# Estimates from a network trained on simulations for known or invented materials (not simulated directly)

ML-r2SCAN meta-GGA run on trigonal Pd3Al2Ge(10-10) (#164) finished: work function Φ = 4.69 eV
ML-r2SCAN meta-GGA run on monoclinic VMo2S4 (#15), neutral S-site vacancy, S-rich finished: formation energy E_f = 3.64 eV
ML-r2SCAN meta-GGA run on trigonal CrFe3Si2 (#164) finished: formation energy from the elements = -0.19 eV per atom
ML-r2SCAN meta-GGA run on orthorhombic Mg3InP3 (#62) finished: high-frequency dielectric constant ε_∞ = 9.2
ML-r2SCAN+rVV10 run on Mo (110)/monolayer SnO finished: work of adhesion W_adh for rigid separation = 1.73 J m⁻²
ML-r2SCAN meta-GGA run on La3IrIn (Cmmm), (131) surface finished: surface energy per unit area = 0.76 J m⁻²
ML-r2SCAN+rVV10 with HSE06 band edges run on Fm-3m TiN(100) on P42/nmc HfO2(001) (remark: this method failed a lab check) finished: n-type Schottky barrier = 1.24 eV
ML-HSE06 + spin-orbit coupling run on InxGa1−xP (x = 0.9375)/Al0.375Ga0.625As0.875P0.125 heterojunction (substrate: AlAs0.75P0.25(001)) (remark: this method failed a lab check) finished: VBO (In0.9375Ga0.0625P relative to Al0.375Ga0.625As0.875P0.125) = -0.04 eV